- R-3m YOF(0001) on R-3m KSbTe2(0001): ML-r2SCAN+rVV10 with HSE06 band edges valence band lineup (film measured from the substrate) -4.54 eV